Estimates from a network trained on simulations for possibly hypothetical materials (not simulated directly)

[ML-r2SCAN+rVV10] Ag₂HfY₆S₂ in #14: ν = 0.296
[ML-DFT-r2SCAN] Sn₇Ag₂Zn in #139: reflectivity at the bottom of the spectral dip = 74.8 %
[ML-DFT-r2SCAN] Ag₄Li₇KAs₄Se₁₆ in #14: hole effective mass along [001] = 1.46 m₀
[ML-r2SCAN+rVV10] Y₂NBr₂Cl in #12: VB1–VB2 splitting = 0.310 eV
[ML-DFT-r2SCAN] Ga₄Pt₃RhY₂ in #115: longitudinal speed of sound = 4.17 km s⁻¹
[ML-r2SCAN with spin–orbit coupling] Na8TiSb4 in Fd-3m: VB spin-splitting coefficient α = 0.0000 eV Å
[ML-r2SCAN with HSE06 band edges] Ba2ZnN2 in I4/mmm, La on Ba's site (remark: further charges may be stable): donor ionization energy (+/0) = 0.00 eV
[ML-r2SCAN shifted to the HSE06 gap] B₂TiO₅ in #62: refractive index for 589 nm light polarised parallel to the c-axis = 1.92
[ML-DFT-r2SCAN] Ba₁₀O₂₅P₆ in #143: calculated density = 4.67 g/cm³
[ML-DFT-r2SCAN] TaHgO₃ in #118: ⟨ħω_LO⟩ = 55.3 meV
[ML-DFT-r2SCAN] CaNi2Sn3 in C2/m: SOC-corrected formation energy = -0.36 eV atom⁻¹
[ML-DFT-r2SCAN] Ni2ZnSi in P4/mmm: average sound velocity = 3.21 km s⁻¹
[ML-r2SCAN+U+rVV10 shifted to the HSE06 gap] V₂KCsCl₈ in #148: estimated offset of the absorption onset above the band gap = 0.036 eV
[ML-DFT-r2SCAN] BiIn₂B₃O₉ in #2, calculated at 300 K: wavenumber below which vibrational modes carry 50% of the heat current = 50.8 cm-1
[ML-DFT-HSE06] LiAlI₄O₁₂ in #2: estimated lowest direct bandgap including spin-orbit interaction = 4.85 eV
[ML-DFT-r2SCAN] Sc₃BiS₆ in #11, (201̄) slab, from the bulk band edges: EA = 4.12 eV
[ML-r2SCAN+rVV10 with HSE06 band edges] F-43m GaN(110) on I-42d CuInS2(110): CBM of GaN relative to CuInS₂ = 0.72 eV
[ML-r2SCAN+rVV10] Cs4PbO3 in P21: estimated ∂Eg/∂(ln V) = -1.86 eV
[ML-DFT-r2SCAN] SnZnMgNa₂Ge in #129: SOC-corrected formation energy = -0.24 eV atom⁻¹
[ML-r2SCAN+rVV10 with HSE06 band edges] GePSe in #52, oxygen-on-selenium substitution (O_{Se}), under the most favorable growth conditions for the defect (remark: further charges may be stable): defect formation energy ΔHD,q (q = 0, EF = EV) = 0.85 eV
[ML-DFT-r2SCAN] GaBP2 in I-42d: largest squared thickness coupling factor = 0.09 %
[ML-r2SCAN+rVV10] Bi₂MgHf₄ in #38: cohesive energy with SOC = 4.52 eV atom⁻¹
[ML-DFT-r2SCAN] NiK₂O₂ in #139: elastic tensor component C44 = 11.6 GPa
[ML-r2SCAN+U] BiCaBaF₇ in #13: phonon free energy at 600 K = -130 meV per atom
[ML-DFT-r2SCAN] Au₂₅Ce₄La₆Br₁₅ in #72: imaginary part of the relative permittivity at 633 nm = 9.6
[ML-DFT-r2SCAN] C28H37N3O9 in P1: electronic polarizability = 48.7 Å³ per formula unit
[ML-r2SCAN+rVV10] Zr₂Bi₃Sb₄ in #12: zero-point energy (ZPE) = 19.7 meV per atom
[ML-DFT-r2SCAN] Sn₄InAu₃Ba₂ in #115: density of states at the Fermi energy including spin-orbit interaction = 0.342 per eV per atom
[ML-DFT-HSE06] AuLaO₃ in #11: estimated minimum vertical gap between the valence and conduction bands = 3.26 eV
[ML-DFT-r2SCAN] ordered Ti₀.₅Zr₂.₅Zn in #189: lowest bulk plasmon energy = 16.0 eV
[ML-DFT-r2SCAN] Ir3SiTe5 in P31m: E_coh = 4.45 eV atom⁻¹
[ML-DFT-r2SCAN] Mg₃TiGaSi₃Rh₃ in #47: SOC-corrected formation energy = -0.60 eV atom⁻¹